Estimated by a model fitted to DFT

{"compound": "I4/mmm NbPd3 (112) on R-3m CdCl2 (0001)", "method": "surrogate r2SCAN+rVV10", "remark": "this method failed a lab check: work of separation", "work of separation per unit area [J/m²]": 0.54}
{"compound": "Pm-3m YPt3 (111) on Immm CsS (010)", "method": "surrogate r2SCAN+rVV10", "remark": "this method failed a lab check: work of separation", "work of separation per unit area [J/m²]": 1.34}